# Learned estimates of DFT results (not simulated directly)

ML-DFT (r2SCAN) predicts that the (130) surface of CClF3 in Cmc21 has a surface energy σ of 0.0 J/m^2.